These calculated values have been blurred a little, so none is exact

c-In2O3, In vacancy next to an O vacancy (VIn–VO)
functional: approximate DFT-HSE06
binding energy Eb (isolated defects minus complex) for neutral pair from neutral constituents: 4.03 eV

4H-SiC, Ti-on-Si substitution next to a C vacancy (TiSi–VC)
functional: approximate DFT-HSE06
binding energy Eb (isolated defects minus complex) for neutral pair from neutral constituents: 2.24 eV